| Compound | Symmetry | Functional | Remark | Result |
|---|---|---|---|---|
| CrGeO4(131) surface | Cmmm, orthorhombic | ML-DFT-r2SCAN | - | workfunction 6.6 eV |
| Mg2Al2In2Cu2Te7Se5 | P-1, triclinic | ML-r²SCAN+rVV10 | - | incompressibility 31 GPa |
| Fe4Co3B2 | I41/amd | ML-DFT-r2SCAN | - | E_form -0.1 eV per atom |
| (TiO2)0.81(Al2O3)0.19 glass | - | ML-r²SCAN+rVV10 | a learned potential made the glass | density (d) 3.7 g/cm^3 |